Calculated results with some random noise added

At the approximate HSE06 level, substitutional Ti on the Al sublattice paired with a Zr_Al substitution in alpha-Al2O3 (R-3c) shows a location of ε(+1/0) above the valence band edge of 5.82 eV.
At the approximate HSE06 level, Ga vacancy in monoclinic Ga2O3 (remark: the host may rearrange around v_Ga(-2); v_Ga can rearrange into a lower defect) shows a transition level above valence band (-1/-2) of 2.34 eV.
According to approximate HSE06, the C_N substitutional defect paired with one Zr atom in place of a host Al atom at nearest-neighbour distance in wurtzite AlN (remark: at or just beyond a band edge in HSE06) has a ε(-1/-2) above the valence band maximum of 5.66 eV.
According to approximate HSE06, Hf in place of one Zr atom paired with Ta on the Zr site in m-ZrO2 has a thermodynamic charge transition level (+1/0) from the valence band of 4.68 eV.
At the approximate HSE06 level, Al at a site normally held by Sn as a nearest neighbour of Zn at a site normally held by Sn in cassiterite (SnO2) (remark: the host may rearrange around Al_Sn–Zn_Sn(0); the host may rearrange around Al_Sn–Zn_Sn(-1)) shows a 0/-1 charge-state transition energy above the VBM of 1.23 eV.
According to approximate HSE06, F on C's site next to Sc on Si's site in 4H-SiC has a +1/0 charge-state transition energy above the VBM of 1.73 eV.
According to approximate HSE06, Y substituting for Ca adjacent to a vacancy on the F sublattice in fluorite CaF2 has a thermodynamic +2/+1 level above the valence band of 6.77 eV.
At the approximate HSE06 level, a nearest-neighbor pair of a Be_Ga substitution and arsenic in place of one nitrogen atom in wurtzite GaN (remark: As_N–Be_Ga can rearrange into a lower defect) shows a 0/-1 thermodynamic level (from VBM) of 1.08 eV.